Estimated by a model fitted to DFT

- cubic LaCd(100) covered by hexagonal BaAg5(10-10): ML-r²SCAN+rVV10 W_sep 1.98 J/m^2
- body-centered cubic lithium(100) covered by tetragonal ditungsten boride (001): ML-r²SCAN+rVV10 W_sep 2.46 J/m^2